Task: estimate the ML-r²SCAN result for a neutral Pb vacancy in La8Ni11Te2Pb6N6 [P-1] (lead chemical potential at its upper limit).
Answer: E_f 1.52 eV

Q: What does ML-r²SCAN give for a neutral O vacancy in La2TaAuO6 [P21/c] (O-rich)?
A: The E_f is 4.11 eV.

Q: What does ML-r2SCAN+rVV10 give for a neutral Te vacancy in Sr4Li3In3Te9Pb8 [P1] (tellurium chemical potential at its upper limit)?
A: The E_f is 2.44 eV.

Q: What does ML-r²SCAN give for a neutral N vacancy in Be2InPN4 [Pmn21] (nitrogen chemical potential at its upper limit)?
A: The E_f is 3.49 eV.

Q: What does ML-r²SCAN give for a neutral Ag vacancy in AgTlS2 [R-3m] (silver chemical potential at its upper limit)?
A: The E_f is 0.64 eV.

Q: What does ML-r²SCAN give for a neutral Co vacancy in CrCo13Pd2Al4 [P4/m] (cobalt chemical potential at its upper limit)?
A: The E_f is 1.10 eV.

Task: estimate the ML-r2SCAN+rVV10 result for a neutral K vacancy in K3SbSeS3 [Cmc21] (potassium chemical potential at its upper limit).
Answer: E_f 3.95 eV

Task: estimate the ML-r²SCAN result for a neutral O vacancy in Sc4InSbO [Cmcm] (O-rich).
Answer: E_f 6.32 eV

Q: What does ML-r²SCAN give for a neutral N vacancy in PtGe3N6 [P-31c] (nitrogen chemical potential at its upper limit)?
A: The E_f is 0.96 eV.

Q: What does ML-r²SCAN give for a neutral lattice vacancy in Si (silicon) [Fd-3m] (silicon chemical potential at its upper limit)?
A: The E_f is 3.99 eV.

Task: estimate the ML-r²SCAN result for a neutral Sb vacancy in Ta14AuSb2 [R-3] (antimony chemical potential at its upper limit).
Answer: E_f 3.78 eV

Task: estimate the ML-r2SCAN+U result for a neutral O vacancy in Ca2CuCo(TeO3)4 [P-1] (O-rich).
Answer: E_f 2.39 eV

Q: What does ML-r2SCAN+rVV10 give for a neutral Mg vacancy in Na2Sr2Mg15 [R-3m] (Mg-rich)?
A: The E_f is 0.89 eV.

Q: What does ML-r2SCAN+rVV10 give for a neutral Mn vacancy in Y4MnSe3 [Cmmm] (manganese chemical potential at its upper limit)?
A: The E_f is 0.52 eV.

Q: What does ML-r2SCAN+rVV10 give for a neutral Ag vacancy in Ag6RuF12 [R-3] (silver chemical potential at its upper limit)?
A: The E_f is 1.19 eV.

Q: What does ML-r2SCAN+rVV10 give for a neutral Mg vacancy in MgInPS [R3m] (magnesium chemical potential at its upper limit)?
A: The E_f is 4.93 eV.

Task: estimate the ML-r2SCAN+rVV10 result for a neutral Co vacancy in YCo2As2 [I4/mmm] (cobalt chemical potential at its upper limit).
Answer: E_f 0.18 eV

Q: What does ML-r²SCAN give for a neutral vanadium vacancy in Zr2VCrAs2 [Immm] (vanadium chemical potential at its upper limit)?
A: The E_f is 1.22 eV.

Task: estimate the ML-r²SCAN result for a neutral N vacancy in SnY5N5 [Cm] (nitrogen chemical potential at its upper limit).
Answer: E_f 2.90 eV

Task: estimate the ML-r2SCAN+U result for a neutral Cr vacancy in CrO (chromium monoxide) [Pmmn] (chromium chemical potential at its upper limit).
Answer: E_f 1.19 eV

Q: What does ML-r²SCAN give for a neutral Zn vacancy in SrZnS2 [C2/c] (zinc chemical potential at its upper limit)?
A: The E_f is 3.60 eV.

Q: What does ML-r²SCAN give for a neutral Sc vacancy in ScRuPdAl [F-43m] (scandium chemical potential at its upper limit)?
A: The E_f is 2.92 eV.

Q: What does ML-r²SCAN give for a neutral N vacancy in ScHf2N [R-3m] (nitrogen chemical potential at its upper limit)?
A: The E_f is 4.44 eV.

Q: What does ML-r²SCAN give for a neutral La vacancy in Ba2La2ZnW2O12 [R-3] (lanthanum chemical potential at its upper limit)?
A: The E_f is 12.74 eV.